Machine-learning estimates, not calculations

estimated HSE06 predicts that the nearest-neighbour pair of the Mn_Sc substitutional defect and N substituting for O in bixbyite Sc2O3 has a binding energy when E_F lies at the conduction band's bottom of -0.46 eV.
ML-predicted HSE06 predicts that a Fe_i interstitial beside Zr on the Hf site in baddeleyite-type HfO2 has a binding energy (positive if they attract) (Zr_Hf(0) + Fe_i(+4) → Zr_Hf–Fe_i(+4)) of 0.08 eV.